Properties predicted by machine learning (not simulated directly)

| Crystal | Functional | Gibbs energy of GB segregation [eV] |
|---|---|---|
| O solute in Ti at 600 K | ML-DFT (r2SCAN) | -0.1 |
| Na solute in Ta at 600 K | ML-DFT (r2SCAN) | -1.0 |